Task: estimate the ML-r2SCAN+rVV10 result for Al (111) in contact with LiGaO2 (010) (β-NaFeO2 structure) (remark: this method failed a lab check).
Answer: work of separation 1.59 J m⁻²

Task: estimate the ML-r2SCAN+rVV10 result for W(110) on N-ended TaN(0001) (tungsten carbide structure) (remark: this method failed a lab check).
Answer: work of separation 5.82 J m⁻²